A fitted model's guesses for possibly hypothetical materials:

Co₃PdSn₂ (space group Pmc2₁); ML-r²SCAN; bandwidth of hyperbolic dispersion 0.000 eV
P6/mmm AlB₂(0001)/Fm-3m ThN(111) interface; ML-r²SCAN+rVV10; CPD 2.41 eV
ORb₂Sb₂Sc₂ (space group I4/mmm); ML-r²SCAN+rVV10; electron DOS mass m_de 0.54 m₀
InLi₃S₃ (space group C2/m); ML-r²SCAN+rVV10 and r²SCAN; electron-polaron binding energy E_b 72 meV
C₁₈H₂₂AgO₁₄ (space group P-1); ML-r²SCAN+rVV10; ρ_calc 1.90 g/cm³
GaNiPu (space group P-62m); ML-r²SCAN; 33 component of the elastic stiffness tensor in Voigt notation 144 GPa
ordered PuFeMo₀.₅W₀.₅P₂O₁₁ (space group P-1); ML-r²SCAN+U; SOC-corrected formation energy -2.51 eV/atom
Sr2Mg5As2P4 (space group Pc); ML-r²SCAN; F_vib including zero-point energy at 100 K 34.9 meV/atom
Ru₂SSn₂ (space group Cmmm); ML-r²SCAN+rVV10; mean atomic volume 18.3 A^3/atom
Zr3Mo9N16 (space group P2/m); ML-r²SCAN; spin polarization ratio at the Fermi energy (absolute value) 2.2 %
HfMoPt₂Rh₄ (space group Fm-3m); ML-r²SCAN; absorptive part ε_2 of the interband dielectric function averaged from 800 to 2500 nm 67.2
Ba4TeSe3O12 (space group P21/c), (010) surface, from the bulk band edges; ML-HSE06; E_vac − E_CBM 1.86 eV
Al₄O₁₂Sc₃Y (space group P-1); ML-r²SCAN; effective LO phonon energy ħω_LO 80.6 meV
Ba3LaIrC7O5 (space group P-1); ML-r²SCAN; mean atomic volume 17.2 A^3/atom
Na3SrAgBiSb (space group P63mc); ML-r²SCAN+rVV10 and r²SCAN; hole polaron effective mass 0.313 m₀